Estimates from a network trained on simulations (not calculations):

a-As0.14Se0.86 was studied in ML-r2SCAN+rVV10 (remark: a learned potential made the glass), where its density ρ equals 4.26 g/cm^3.
Y2Hf6Sc3Ti9N25 (C2) was studied in ML-r2SCAN+rVV10, where its formation energy equals -1.86 eV atom⁻¹.
Gd14Bi2S3O21 (P6422) was studied in ML-HSE06, where its static k value equals 23.6.
Within an ML model of a dielectric-dependent hybrid + SOC, a CaSnO3/SrSnO3 heterostructure (substrate: LaInO3(001)) (remark: this method failed a lab check) is found to have an E_v(CaSnO3) - E_v(SrSnO3) of -0.05 eV.
Within ML-r²SCAN, the (21-30) face of La2Zn7Si2 (P63/mmc) is found to have a r2SCAN-calculated adsorption energy E_ads for CO of -1.14 eV.
The (001) face of TaNbCo2Sn2 (Pm) was studied in ML-r²SCAN, where its surface energy per unit area equals 2.39 J m⁻².
The (0001) face of Si3Bi4Sb2Se12 (R-3m) was studied in ML-r²SCAN, where its surface energy per unit area equals 0.04 J m⁻².
Within ML-r²SCAN, SrCu2KS4 (I-42m) is found to have a Drude plasma frequency of 2.54 eV.
amorphous As30Se32Te38 was studied in ML-r2SCAN with HSE06's shift (remark: a learned potential made the glass; this method failed a lab check), where its estimated Tauc optical gap equals 0.93 eV.
Within ML-r²SCAN, V2Ga5 on Ga2AsP(110) is found to have an interfacial energy per unit area (γ_int) of 1.10 J m⁻².
Within ML-r2SCAN+rVV10, Ca2Si2Se11 (R-3m) is found to have a formation energy of -0.73 eV atom⁻¹.
Within ML-r²SCAN, the (111) face of Ta2FeRu (Fm-3m) is found to have a vacuum work function of 3.96 eV.
Within ML-HSE06, the (001) face of CsBr2 (Pnna) (from the bulk band edges) is found to have a valence band maximum below the vacuum level of 6.38 eV.
Within ML-r²SCAN, Cs2Te2P (Pnma) is found to have a r2SCAN high-frequency relative permittivity of 5.03.
Rb3Au3Bi2 (R-3m) was studied in ML-r2SCAN+rVV10, where its average electron effective mass equals 0.257 m_0.
Within ML-r2SCAN+rVV10, the (0001) face of rubidium hexafluoroantimonate (R-3) is found to have a surface energy per unit area of 0.18 J m⁻².
Within ML-r2SCAN+rVV10, Ag4CuI5 (C2/m) is found to have an effective mass (holes) of 0.96 m_0.
Within ML-r2SCAN with HSE06 band edges, an oxygen-site vacancy (V_O) in K3NdSi2O7 (C2) (remark: further charges may be stable; 4f levels left out) is found to have a (0/-) CTL above the VBM of 5.99 eV.
Within ML-r²SCAN, full-Heusler Co2MnAl is found to have a mean linear CTE at 300 K of 10.5 ×10⁻⁶ K⁻¹.
Within ML-r2SCAN+U, NiTeO4 (P-3m1) is found to have a mean linear CTE at 300 K of 10.1 ×10⁻⁶ K⁻¹.
The (110) surface of Cu5Ir4 (I4/mmm) was studied in ML-RPBE, where its RPBE-calculated adsorption energy E_ads for OH equals 0.19 eV.
Bi4Te3(10-14) (R-3m) grown on Al2O3(0001) (R-3c) was studied in ML-r2SCAN+rVV10 with HSE06 band edges, where its E_v(Bi4Te3) - E_v(Al2O3) equals 3.09 eV.
Within ML-r2SCAN+rVV10, Cu(001) on Mo-ended Mo3Si(001) (A15 structure) (remark: this method failed a lab check) is found to have an ideal work of separation of 3.49 J m⁻².
Within ML-r2SCAN+rVV10, monolayer h-BN on Ti2CCl2 is found to have a W_ad (unrelaxed) of 0.26 J m⁻².
In2GeO2 (P21) was studied in ML-r²SCAN, where its static k value equals 21.9.
Na2Cr2O7 (P-3) was studied in ML-HSE06 with spin-orbit coupling where it matters, over all directions, where its average electron effective mass equals 7.5 m_0.
an Al0.875Ga0.125As0.75Sb0.25/InP heterostructure (substrate: GaAs(001)) was studied in ML-HSE06 + SOC (remark: this method failed a lab check), where its E_c(InP) - E_c(Al0.875Ga0.125As0.75Sb0.25) equals -0.31 eV.
La2Ru12Ta7 (P-6) was studied in ML-r²SCAN, where its Drude plasma frequency equals 2.00 eV.
a-La0.94Y0.06O1.5 was studied in ML-r2SCAN+rVV10 (remark: a learned potential made the glass), where its elastic modulus equals 76 GPa.
Within ML-r2SCAN with HSE06 band edges, a tin-site vacancy (V_Sn) in Sr12PdSn5O24 (P-1) (under the most favorable growth conditions for the defect) (remark: further charges may be stable) is found to have a defect formation enthalpy with the Fermi energy at midgap of 3.81 eV.
The (201) face of Mg3P5C2S6N9 (P42/mcm) was studied in ML-r2SCAN+rVV10, where its valence band maximum below the vacuum level equals 5.86 eV.
the Fe(110)/single-layer GeSe junction was studied in ML-r2SCAN+rVV10, where its W_ad (unrelaxed) equals 3.29 J m⁻².